Machine-learning estimates, not calculations

| compound | space group | system | method | remark | result |
|---|---|---|---|---|---|
| monoclinic HfO2 | - | single O vacancy adjacent to Na on the Hf sublattice | surrogate HSE06 | shallow levels aren't counted | charge transition level (+2/+1) below the conduction band minimum 5.33 eV |
| monoclinic ZrO2 | - | nearest-neighbour configuration of the P-on-Zr substitution and the Se_O substitutional defect | ML-estimated HSE06 | - | pair binding energy (P_Zr(-3) + Se_O(0) → P_Zr–Se_O(-3)) 1.32 eV |
| β-Ga2O3 | - | single Cd atom replacing Ga and a vacancy on the O sublattice on neighbouring sites | ML-predicted HSE06 | - | binding energy with the Fermi level at mid-gap 1.31 eV |
| alpha-quartz SiO2 | P3221 | Re at a site normally held by Si next to Sn occupying one Si site | ML-estimated HSE06 | shallow levels aren't counted | +1/0 level, VBM-referenced 4.16 eV |
| ZnTe | F-43m | Zn-site Fe with an adjacent Zn vacancy [-3], zinc-blende | ML-predicted HSE06 | - | diffusion barrier 1.19 eV |
| 4H-SiC | - | Sb_Si-V_C pair | ML-estimated HSE06 | - | binding energy in the neutral charge state 2.97 eV |
| BN | F-43m | Cr on interstitial sites with charge +3, zinc-blende | ML-estimated r2SCAN | - | long-range migration barrier 2.48 eV |
| diamond cubic Si | - | Ag_Si substitutional defect next to Pt substituting for Si | estimated HSE06 | shallow levels aren't counted | transition level for 0/-1 relative to the VBM 0.62 eV |
| Si3N4 | P63/m | Pd migration by the interstitial mechanism, β-phase, charge +2 | ML-estimated r2SCAN | - | energy barrier for diffusion (excluding formation) 0.4 eV |
| α-aluminum(III) oxide | R-3c | pair made of interstitial vanadium and a F substitutional on O | ML-estimated HSE06 hybrid DFT | shallow levels aren't counted | acceptor ionization energy (0/-1) 7.06 eV |
| HfZrO4 | Pc | complex of magnesium substituting for hafnium and sodium at a hafnium site, an ordered alloy | ML-predicted HSE06 | shallow levels aren't counted | transition level above valence band (-3/-5) 2.14 eV |
| sinoite (Si2N2O) | - | complex of the V_Si defect and one Cl atom in an interstitial position at nearest-neighbour separation | estimated HSE06 | - | binding energy (Fermi level at the conduction band's bottom) -0.78 eV |
| wurtzite GaN | - | first-neighbour pair formed by one Co atom in an interstitial position and one Ti atom in place of a host Ga atom | ML-predicted HSE06 | shallow levels aren't counted | ε(+1/0) referenced to the valence band edge 3.16 eV |
| wurtzite ZnO | P63mc | Cu_i-H_i complex | ML-predicted HSE06 | - | binding energy for all-neutral constituents -0.16 eV |
| anatase TiO2 | - | O on the Ti sublattice and interstitial Cl on neighbouring sites | ML-HSE06 | - | binding energy in the neutral charge state 1.43 eV |
| zinc-blende AlAs | - | substitutional Br on the As sublattice diffusing with a As vacancy, q = +3 | estimated r2SCAN | - | activation energy for migration 2.43 eV |
| tungstenite (WS2) | P63/mmc | Si-on-W substitution paired with one Nb atom in place of a host W atom at nearest-neighbour distance | ML-estimated HSE06 | shallow levels aren't counted | ε(-2/-3) − E_V 1.28 eV |
| zincblende SiGe | F-43m | B incorporated on the Si sublattice complexed with a vanadium interstitial, compositionally ordered alloy | surrogate HSE06 | - | binding energy of the complex for neutral pair from neutral constituents (positive if bound) 1.46 eV |
| quartz-type GeO2 | - | sulfur at an oxygen site paired with an iron interstitial | estimated HSE06 | shallow levels aren't counted | ε(+3/+2) referenced to the valence band edge 0.25 eV |
| bixbyite Y2O3 | - | W in place of one Y atom beside F substituting for O | ML-HSE06 | shallow levels aren't counted | -2/-3 ionization level above the VBM 5.61 eV |
| rock-salt MgO | - | vacancy on the Mg sublattice next to substitutional P on the O site | surrogate HSE06 | - | binding energy of the neutral pair 5.18 eV |
| 2H-WSe2 | P63/mmc | Hf-on-W substitution directly beside Cu on the W sublattice | ML-HSE06 | - | binding energy, neutral complex from neutral partners 0.72 eV |
| hexagonal La2O3 | - | Li_La + V_La complex with charge -5 | ML-r2SCAN | - | activation energy for migration 1.16 eV |
| tetragonal SrTiO3 | - | In on Sr's site next to Sn on Ti's site | estimated HSE06 | - | stabilization energy of the pair in In_Sr(+1) + Sn_Ti(0) → In_Sr–Sn_Ti(+1) -0.08 eV |
| zinc-blende InP | - | nearest-neighbor pair of a Nb atom occupying an In site and F in place of one P atom | estimated HSE06 | - | binding energy for all-neutral constituents 0.86 eV |
| In0.5Ga0.5As, with In and Ga in alternate (001) planes (the real alloy is mostly random) | - | nearest-neighbour pair of Ag substituting for In and an interstitial Li atom | ML-estimated HSE06 | - | binding energy (positive if they attract) (Ag_In(-2) + Li_i(+1) → Ag_In–Li_i(-1)) 0.8 eV |
| zinc-blende GaAs | - | C_As substitution paired with a chromium interstitial | ML-estimated HSE06 | - | energy lowering upon pairing, C_As(-1) + Cr_i(0) → C_As–Cr_i(-1) 0.2 eV |
| GaP | F-43m | migration of interstitial Sn, zinc-blende, charge +2 | ML-predicted r2SCAN | - | activation energy for migration 1.37 eV |
| bulk 2H-MoS2 | - | diffusing P interstitials, q = -1 | surrogate r2SCAN | - | diffusion barrier 0.99 eV |
| ZrSiO4 | I41/amd | C_O-V_Si complex | estimated HSE06 | - | reaction energy gain for C_O(+2) + v_Si(-4) → C_O–v_Si(-2) 5.17 eV |
| zinc-blende ZnS | - | Mn interstitial beside the S vacancy | estimated HSE06 | - | binding energy for E_F pinned at the valence band's top -1.31 eV |
| GaSb | F-43m | Zr migration by the vacancy mechanism, zinc-blende, on Ga's site, paired with a vacancy of Ga, charge 0 | surrogate r2SCAN | - | migration barrier 1.88 eV |